Approximate values from a learned model for materials that may not exist (not calculations)

compound  symmetry  theory  remark  result
Al3Ga6B3F34  Fm-3m  ML-r2SCAN meta-GGA  -  predicted band gap 3.89 eV
In0.875Ga0.125As0.8125P0.1875–Al0.3125Ga0.6875As0.8125Sb0.1875 heterointerface on AlP0.875Sb0.125(110)  -  ML-HSE06 + SOC  this method failed a lab check  electron barrier from the first layer into the second 0.65 eV
monolayer SnS2 on graphite  -  ML-r²SCAN+rVV10  -  unrelaxed work of separation 0.28 J/m²
SrRu2Sb  Fm-3m  ML-r2SCAN meta-GGA  -  shear modulus 53 GPa